Crystal	Functional	Ev(film) - Ev(substrate) [eV]
BaTe2(112) with an AgCu2PS4(110) overlayer	ML-r²SCAN+rVV10 with HSE06 band edges	-1.05
Xe(111) with a RuSb2(010) overlayer	ML-r²SCAN+rVV10 with HSE06 band edges	2.95